All results below come from a machine-learned surrogate that estimates what the named method would give; none is a calculation or measurement. Some random noise has been added.

Within surrogate HSE06, the binding energy of the added interstitial for the dopant-decorated vacancy Be3V in diamond cubic Si (Fd-3m) after capturing C at an interstitial site (remark: all defects neutral) comes to 3.82 eV.
We report the surrogate HSE06 E_bind for neutral pair from neutral constituents (positive if bound) for Sn on Ge's site next to vanadium on Ge's site in diamond-cubic Ge (Fd-3m) as 0.4 eV.
Modelling the titanium nitride (001)/calcium fluoride (110) interface with 13.3 atoms of B per square nanometre (remark: this method failed a lab check: a work of adhesion's change between two substrates) with surrogate r2SCAN+rVV10, one finds that the work of separation after relaxation is 0.98 J/m².
With surrogate HSE06, the binding energy of the complex (neutral defects, energy released on pairing) for substitutional Ge neighboring substitutional Cl in diamond cubic Si is 0.28 eV.
The surrogate r2SCAN data give the relaxed interfacial work of separation for an interface holding a sheet density of 1.1e15 O atoms per cm² between ruthenium(0001) and lithium tantalate (10-10) (remark: not checked against measurements) as about 0.0 J/m².
For a film of indium(101) on lithium niobate (11-20) with B at a coverage of 1.00 ML at the interface (remark: not checked against measurements), the interfacial work of separation (both surfaces relaxed, impurity retained by the one that binds it more strongly) expected from surrogate r2SCAN is about 0.65 J/m².
Note on the Cu3Au(111)/dinickel silicide (101) stack with an amount of Ti equivalent to 0.81 ML between the layers (remark: not checked against measurements): relaxed work of separation (impurity left on the energetically preferred surface) with surrogate r2SCAN is 3.2 J/m².
Applied to Sn_Si–Y_Si in zinc-blende SiGe (compositionally ordered alloy), surrogate HSE06 gives the association energy for neutral defects (positive = bound) as 0.03 eV.
